Neural-network predictions for known or invented materials:

hexagonal Co(0001)/Au2O3(010) interface by ML-r2SCAN+rVV10 with HSE06 band edges (remark: this method failed a lab check) -> Schottky barrier to the conduction band 1.30 eV
IrP3(100)/CuInTe2(001) by ML-r2SCAN+rVV10 with HSE06 band edges -> valence band offset (IrP3 relative to CuInTe2) 0.64 eV
Ag [Fm-3m], dilute Co solute by ML-r²SCAN -> dissolution energy from the elemental solute 1.19 eV
GeNb2O7 [P21/c] by ML-r2SCAN+rVV10 -> effective mass (holes) 5.0 m_0